Surrogate-model predictions

| Crystal | Method | Remark | Result |
|---|---|---|---|
| Pb(111)/B-type pentoxide-structured Nb₂O₅(110) interface | ML-r2SCAN+rVV10 | this method failed a lab check: a work of adhesion's change between two substrates | ideal work of separation (W_sep) 0.52 J m-2 |
| Fm-3m SrF2(111) on R-3c NdAlO3(10-11) | ML-r2SCAN+rVV10 | - | separation work 0.85 J m-2 |
| Ir(001) on Ti-ended Ti5Si3(0001) (Mn5Si3 structure) | ML-r2SCAN+rVV10 | this method has passed no lab check, and failed one on pairs that react | ideal work of separation (W_sep) 5.37 J m-2 |
| Ru(101̄1) grown on AuZn(100) | ML-r2SCAN+rVV10 | - | separation work 3.78 J m-2 |
| Y₅Ge₃(101̄0) grown on In(110) | ML-r2SCAN+rVV10 | - | separation work 2.08 J m-2 |
| Ca(111)/MnP-structured PdSi(111) interface | ML-r2SCAN+rVV10 | this method has passed no lab check, and failed one on pairs that react | ideal work of separation (W_sep) 2.39 J m-2 |
| HfO₂(010) [Pbca] grown on RuAl₂(101) | ML-r2SCAN+rVV10 | - | separation work 2.07 J m-2 |
| Fd-3m TiW(111) [bcc (111)] on I4/mmm Y2BiO2(103) | ML-r2SCAN+rVV10 | - | separation work 2.12 J m-2 |
| Ta₂AlC(0001) grown on Mo₂GaC(0001) | ML-r2SCAN+rVV10 | - | separation work 6.84 J m-2 |
| B₆P(011̄2) grown on Ba₂BiSbO₆(0001) | ML-r2SCAN+rVV10 | - | separation work 1.44 J m-2 |
| TiC(100) grown on AuZn(111) | ML-r2SCAN+rVV10 | - | separation work 1.99 J m-2 |
| cubic TaN(100) grown on NiSi(001) | ML-r2SCAN+rVV10 | - | separation work 2.34 J m-2 |